Formula  Space group  System  Method  Remark  Result
As14 Ba3  P21/c  oxygen substituting for arsenic (O_As), optimal growth conditions for forming the defect  ML-r2SCAN+rVV10 with HSE06 band edges  further charges may be stable  energy of defect formation with the Fermi level at the gap centre 1.81 eV
As4 Cd1 Ge1 In2  I-42m  cobalt substituting for indium (Co_In), optimal growth conditions for forming the defect  ML-r2SCAN+rVV10 with HSE06 band edges  further charges may be stable  energy of defect formation with the Fermi level at the gap centre 1.58 eV
As3 Hg1 P1 Tl2  P21  missing phosphorus atom (v_P), optimal growth conditions for forming the defect  ML-r2SCAN with HSE06 band edges  further charges may be stable  energy of defect formation with the Fermi level at the gap centre 1.16 eV
O4 Rb2 Sr1 Zn2  C2/m  missing strontium atom (v_Sr), optimal growth conditions for forming the defect  ML-r2SCAN with HSE06 band edges  further charges may be stable  energy of defect formation with the Fermi level at the gap centre 2.06 eV
TiFeRuSi  F-43m  P on Si's site, in the growth that favours it most  ML-r2SCAN with HSE06 band edges  further charges may be stable  energy of defect formation with the Fermi level at the gap centre 1.81 eV
Ag2 Cd1 Ge1 S4  Pmn21  carbon substituting for sulfur (C_S), optimal growth conditions for forming the defect  ML-r2SCAN with HSE06 band edges  further charges may be stable  energy of defect formation with the Fermi level at the gap centre 4.11 eV
Cu6 S9 Si2 Ti1  Imm2  silicon self-interstitial (Si_i), optimal growth conditions for forming the defect  ML-r2SCAN with HSE06 band edges  further charges may be stable  energy of defect formation with the Fermi level at the gap centre 3.62 eV
WMoTe4  Pmc21  Fe on Te's site  an ML model of the study of a defect (r2SCAN, against HSE06's band edges)  further charges may be stable  defect formation energy for a midgap Fermi level, minimized over the allowed atomic chemical potentials 2.40 eV
O1 S2 Sb2  P-1  fluorine substituting for sulfur (F_S), optimal growth conditions for forming the defect  ML-r2SCAN+rVV10 with HSE06 band edges  further charges may be stable  energy of defect formation with the Fermi level at the gap centre 0.09 eV
Mg3 S1 Se2  Cc  phosphorus substituting for sulfur (P_S), optimal growth conditions for forming the defect  ML-r2SCAN+rVV10 with HSE06 band edges  further charges may be stable  energy of defect formation with the Fermi level at the gap centre 1.15 eV
AlP  F-43m  interstitial H  an ML model of the study of a defect (r2SCAN, against HSE06's band edges)  further charges may be stable  defect formation energy for a midgap Fermi level, minimized over the allowed atomic chemical potentials 1.94 eV
Cl2 Sn1  Pnma  hydrogen in an interstitial position (H_i)  an ML model of the study of a defect (r2SCAN+rVV10, against HSE06's band edges)  further charges may be stable  defect formation energy for a midgap Fermi level, minimized over the allowed atomic chemical potentials 1.57 eV